{"compound": "amorphous Ge17Ga57Te26", "method": "an ML model of a learned potential", "mass density [g/cm^3]": 5.03}
{"compound": "Ta7Mo (101)", "space_group": "P4/mmm", "method": "ML-RPBE", "RPBE ΔE_ads(*H) [eV]": -0.83}
{"compound": "brownmillerite Ca2FeGaO5", "method": "ML-r2SCAN+U", "remark": "without LO-TO splitting", "top zone-centre optical mode [cm-1]": 752}
{"compound": "Hf4Sn3Pb2O18", "space_group": "P3m1", "method": "ML-DFT (r2SCAN)", "ΔHf [eV atom⁻¹]": -2.46}
{"compound": "junction between GaAs1−xSbx (x = 0.1875) and InxGa1−xP (x = 0.625), pseudomorphic on GaAs(110)", "method": "ML-HSE06 + spin-orbit coupling", "remark": "this method failed a lab check", "conduction band offset of the second layer with respect to the first layer [eV]": 0.05}
{"compound": "AgZn3ScSe5", "space_group": "Pmn21", "system": "(120) surface", "method": "ML-r2SCAN+rVV10", "ionization potential (IP) [eV]": 5.92}
{"compound": "Hf2Rh3In (11-20)", "space_group": "P-3m1", "method": "ML-RPBE", "RPBE ΔE_ads(*H) [eV]": -0.49}
{"compound": "ZrC(100)/single-layer InSe contact", "method": "ML-r2SCAN+rVV10", "Wad (unrelaxed) [J m-2]": 0.48}
{"compound": "Si6Sb9As2S4", "space_group": "R-3m", "system": "neutral vacancy on the antimony sublattice, Sb-rich limit", "method": "ML-r2SCAN+rVV10", "E_form [eV]": 1.09}
{"compound": "HgCd2PoTe2", "space_group": "P3m1", "system": "interstitial N", "method": "an ML model of the study of a defect (r2SCAN, against HSE06's band edges)", "remark": "further charges may be stable", "formation energy of the defect with the Fermi level at mid-gap, under growth conditions that favour it [eV]": 4.02}
{"compound": "amorphous C60Ca40 at 2.608 g/cm³", "method": "ML-r2SCAN+rVV10", "remark": "a learned potential made the glass", "formation energy [eV atom⁻¹]": -0.04}
{"compound": "largely disordered NiZr on a ZrO2 substrate", "method": "ML-DFT (r2SCAN)", "remark": "a learned potential made the glass; this method failed a lab check", "effective workfunction Φ_eff [eV]": 3.64}
{"compound": "GeTeS", "space_group": "I212121", "system": "(103) surface", "method": "ML-r2SCAN+rVV10", "surface energy [J m-2]": 0.45}
{"compound": "monolayer PdS2 on Sn(101)", "method": "ML-r2SCAN+rVV10 with HSE06 band edges", "remark": "this method failed a lab check", "electron barrier height [eV]": 0.49}
{"compound": "Sc5Ge9Pt5Rh4", "space_group": "C2/m", "method": "ML-DFT (r2SCAN)", "ħω_p [eV]": 2.71}
{"compound": "MgNi2Ge2", "space_group": "P2/m", "method": "ML-DFT (r2SCAN)", "ΔHf [eV atom⁻¹]": -0.28}